Estimates from a network trained on simulations.

[ML-r2SCAN] RhPd7Pt4 (space group #164), (01-11) facet: E_surf = 1.74 J/m²
[ML-r2SCAN] Li6TlGa2N5 (space group Pm-3m), (111) surface: E_surf = 0.85 J/m²